Neural-network predictions for materials that may not exist (not simulated directly):

Task: estimate the ML-r²SCAN result for Ca2HgO2Br2 [C2/m].
Answer: hole mass 2.17 m_e

Q: What does ML-r²SCAN give for Ge3W4Se3S8 [P3]?
A: The hole mass is 0.82 m_e.

Task: estimate the ML-r²SCAN+U result for Na3Mo(PO4)2 [C2/m].
Answer: hole mass 6.4 m_e

Q: What does ML-r²SCAN give for InGa3S5 [P21]?
A: The hole mass is 1.66 m_e.

Task: estimate the ML-r²SCAN result for zinc gallium sulfide [Fd-3m].
Answer: hole mass 0.94 m_e

Task: estimate the ML-r²SCAN+U result for Ag2ZnMnO4 [Fdd2].
Answer: hole mass 2.39 m_e

Task: estimate the ML-r²SCAN+rVV10 result for ordered Sn0.5Ge0.5Se [P21/m].
Answer: hole mass 0.46 m_e

Task: estimate the ML-r²SCAN+rVV10 result for Se10H2Cl4F3NO2 [P-1].
Answer: hole mass 4.4 m_e

Task: estimate the ML-r²SCAN result for Cs2Bi2Ga2O7 [P-3m1].
Answer: hole mass 10.8 m_e

Task: estimate the ML-r²SCAN result for Rb2Pb2Se3SO3 [Cmcm].
Answer: hole mass 0.97 m_e

Task: estimate the ML-r²SCAN+rVV10 result for S15H12FN3O2 [P-1].
Answer: hole mass 10.1 m_e

Q: What does ML-r²SCAN+rVV10 give for SrAg2Se2 [Pnma]?
A: The hole mass is 0.70 m_e.

Q: What does ML-r²SCAN give for LiDySe2 [R-3m]?
A: The hole mass is 0.75 m_e.

Task: estimate the ML-HSE06 with spin-orbit coupling where it matters, averaged at 300 K, over all directions result for NaAgSr4Sb2O2 [P4/mmm].
Answer: mean hole mass in HSE06 0.207 mₑ

Q: What does ML-r²SCAN+U give for Na4Ti3Cu3Ag2O12 [P222]?
A: The hole mass is 2.59 m_e.

Task: estimate the ML-r²SCAN+rVV10 result for P3H4NO12 [P63mc].
Answer: hole mass 9.1 m_e

Task: estimate the ML-HSE06 with spin-orbit coupling where it matters, averaged at 300 K, over all directions result for zinc silicon diarsenide [I-42d].
Answer: mean hole mass in HSE06 0.35 mₑ

Task: estimate the ML-r²SCAN result for ordered Hf0.2Ti0.8O2 [P-421m].
Answer: hole mass 2.35 m_e

Q: What does ML-r²SCAN give for BaSn(LaO3)2 [Pmc21]?
A: The hole mass is 3.8 m_e.

Q: What does ML-r²SCAN+rVV10 give for SrSn2S4 [Ama2]?
A: The hole mass is 0.98 m_e.

Task: estimate the ML-r²SCAN+rVV10 result for C14H14O3P2S [P-1].
Answer: hole mass 8.9 m_e

Q: What does ML-r²SCAN+rVV10 give for C14H14N2O2S [P-1]?
A: The hole mass is 9.1 m_e.

Task: estimate the ML-r²SCAN+rVV10 result for F12H14N2 [R3m].
Answer: hole mass 15.8 m_e

Q: What does ML-r²SCAN+rVV10 give for Li2TcCl6 [R-3]?
A: The hole mass is 3.6 m_e.

Q: What does ML-r²SCAN give for KCuCl5 [Immm]?
A: The hole mass is 0.40 m_e.

Task: estimate the ML-r²SCAN+rVV10 result for magnesium hexafluoroantimonate [P-1].
Answer: hole mass 22.9 m_e

Q: What does ML-r²SCAN+rVV10 give for ordered YHf0.5Zr1.5ScO7 [P-3]?
A: The hole mass is 2.49 m_e.

Q: What does ML-r²SCAN+rVV10 give for C15H14BrN [Cc]?
A: The hole mass is 9.1 m_e.

Task: estimate the ML-r²SCAN+U result for AlTaO4 [C2/m].
Answer: hole mass 3.9 m_e

Q: What does ML-r²SCAN+U give for YCrTeO6 [P-31c]?
A: The hole mass is 7.2 m_e.

Task: estimate the ML-r²SCAN+U result for NaCrV4O12 [P-1].
Answer: hole mass 10.7 m_e

Task: estimate the ML-r²SCAN+U result for LiHf3TiSi8Ni3O24 [P-1].
Answer: hole mass 26.6 m_e